Estimates, from a fitted model

Ti$_{0.92}$Nb$_{0.08}$ shows an ML-estimated linear thermal expansivity of around 8.1 ppm/K.

The ML-estimated enthalpy of formation associated with cobalt digermanide (CoGe$_{2}$) is -0.12 eV/atom.

Note that the room-temperature ML-estimated melting point of CaClBr is 1020 K.

Similarly, the ML-estimated tensile modulus of AgGe$_{3}$S$_{2}$ is 58 GPa.